Values estimated by a neural network for possibly hypothetical materials (not calculations):

Crystal, Space group, Case, Method, Remark, Result
Ir3Si5, #14, -, ML-r²SCAN, -, shear modulus 112 GPa
Zr4PtSi, P4/mcc, -, ML-r²SCAN, -, ħω_p 2.7 eV
InBiS3, #14, -, ML-HSE, -, ε_inf 8
"Fdd2 Ba3P4(010) on Ibam SiS2(110), fit 2", -, -, ML-r2SCAN+rVV10 with HSE06 band edges, -, valence band offset of Ba3P4 with respect to SiS2 3.2 eV
Ca2Tl2Te5, #62, -, ML-r²SCAN, -, total (electronic + ionic) dielectric constant 27
Tb6USn4P10O42, #187, -, ML-r²SCAN, -, ε_inf 3.4
GaN (10−10)/Ag (111) interface, -, -, ML-r2SCAN+rVV10 with HSE06 band edges, -, n-type Schottky barrier height 1.4 eV
ZnxCd1−xSe (x = 0.5)/In0.6875Al0.125Ga0.1875As interface on a (001) GaAs substrate, -, -, ML-HSE06 + spin-orbit coupling, this method failed a lab check, conduction band offset of In0.6875Al0.125Ga0.1875As with respect to Zn0.5Cd0.5Se -0.1 eV
Hf5Sn3/Ge (110), -, -, ML-r2SCAN with HSE06 band edges, this method failed a lab check, n-type Schottky barrier height 0.5 eV
BaSrSiO4(1 0 1) surface, #14, -, ML-r2SCAN+rVV10, -, valence band maximum below the vacuum level 4.8 eV
Cs3Rb3Na3Li3Cd2Cl16, #2, -, ML-r²SCAN, -, effective hole mass 7 m_e
HfBePd(10-10) surface, #194, -, ML-r²SCAN, -, vacuum work function 4.2 eV
Ca6Ni2Zn, #71, -, ML-r²SCAN, -, formation enthalpy -0.1 eV per atom
InTa2O5(0 2 3) surface, #63, -, ML-r²SCAN, -, vacuum work function 3.7 eV
Mg2Se3O8, #15, -, ML-r²SCAN, -, effective hole mass 6 m_e
Li9CrN5(1 0 3) surface, #2, from the bulk band edges, ML-r²SCAN, -, valence band maximum below the vacuum level 3.0 eV